Rough figures, taken from calculations and perturbed at random.

Approximate DFT-HSE06 puts the pair binding energy for (Mg_Si-P_Si)¹⁻ from Mg_Si²⁻ + P_Si¹⁺ (> 0 is attractive) for Mg on Si's site next to P on Si's site in 4H-SiC (P63mc) at about 0.7 eV.
The entry for the Ta-La pair (Ta_Hf–La_Hf) in ferroelectric orthorhombic HfO₂ (remark: some electrons of La_Hf–Ta_Hf(-4) may be the host's own; La_Hf–Ta_Hf(-4) may not be converged; some electrons of Ta_Hf(-3) may be the host's own) records the approximate PBE0 pair binding energy for (La_Hf-Ta_Hf)⁴⁻ from La_Hf¹⁻ + Ta_Hf³⁻ (> 0 is attractive) as about -0.09 eV.
Estimated pair binding energy for (Si_N-Ti_Si)³⁻ from Si_N¹⁻ + Ti_Si²⁻ (> 0 is attractive) for the Ti-Si pair (Ti_Si–Si_N) in β-Si₃N₄ (P6₃/m) (remark: some electrons of Si_N–Ti_Si(-3) may be the host's own) (approximate DFT-HSE06): about -0.31 eV.
Applied to the Li-Li pair (Li_Ga–Li_Ga) in wurtzite GaN (remark: the host may rearrange around Li_Ga–Li_Ga(0)), approximate DFT-HSE06 gives the pair binding energy for (Li_Ga-Li_Ga)⁰ from Li_Ga⁰ + Li_Ga⁰ (> 0 is attractive) as about 2.3 eV.
The approximate DFT-HSE06 data give the pair binding energy for (La_Hf-Mg_Hf)⁰ from La_Hf¹⁻ + Mg_Hf¹⁺ (> 0 is attractive) for the Mg-La pair (Mg_Hf–La_Hf) in monoclinic ordered Hf₀.₅Zr₀.₅O₂ (Pc, an ordered alloy) (remark: the host may rearrange around Mg_Hf(+1); a lower state of Mg_Hf(+1) may be missing) as 1.43 eV.
Going by approximate DFT-HSE06, the pair binding energy for Fermi level in the middle of the gap (> 0 is attractive) for the vacancy-vacancy pair (V_Si–V_C) in 4H-SiC (remark: v_Si can rearrange into a lower defect) should be 3.80 eV.
For the C-C pair (Cᵢ–Cᵢ) in cubic C (Fd3̄m), the approximate DFT-HSE06 pair binding energy for Fermi level at the conduction band minimum (> 0 is attractive) is about 5.56 eV.
With exchange and correlation described by approximate DFT-r2SCAN, the pair binding energy for (N_O-Hᵢ)⁴⁺ from N_O³⁺ + Hᵢ¹⁺ (> 0 is attractive) for the H-N pair (Hᵢ–N_O) in orthorhombic HfO₂ (Pca2₁) is about -0.58 eV.
The approximate PBE0 result for the pair binding energy for (Al_Ga-V_Ga)²⁻ from Al_Ga⁰ + V_Ga²⁻ (> 0 is attractive) of the vacancy-Al pair (V_Ga–Al_Ga) in monoclinic Ga₂O₃ (remark: the host may rearrange around Al_Ga–v_Ga(-2); Al_Ga–v_Ga can rearrange into a lower defect; the host may rearrange around v_Ga(-2); v_Ga can rearrange into a lower defect) is -0.22 eV.
If you need the pair binding energy for Fermi level in the middle of the gap (> 0 is attractive) for the vacancy-vacancy pair (V_O–V_O) in low quartz (SiO₂), approximate DFT-HSE06 gives -0.08 eV.
For the In-Ge pair (In_Si–Ge_Si) in diamond cubic Si (Fd3̄m), the approximate DFT-HSE06 pair binding energy for (Ge_Si-In_Si)¹⁻ from Ge_Si⁰ + In_Si¹⁻ (> 0 is attractive) is 0.22 eV.
Checked the approximate DFT-HSE06 pair binding energy for (Hf_Al-Hf_Al)¹⁻ from Hf_Al¹⁻ + Hf_Al⁰ (> 0 is attractive) for Hf on Al's site next to Hf on Al's site in theta-Al2O3 (C2/m) (remark: the host may rearrange around Hf_Al–Hf_Al(-1)) and got about 1.00 eV.
The pair binding energy for (Al_B-N_B)²⁺ from Al_B⁰ + N_B²⁺ (> 0 is attractive) that approximate DFT-r2SCAN assigns to the N-Al pair (N_B–Al_B) in h-BN (P6₃/mmc) (remark: N_B(+2) may not be converged) is about 0.69 eV.
Entry for the Ti-F pair (Ti_Hf–F_O) in monoclinic ordered Hf₀.₅Zr₀.₅O₂ (Pc, an ordered alloy): approximate DFT-HSE06 pair binding energy for Fermi level at the conduction band minimum (> 0 is attractive) = about -0.02 eV.
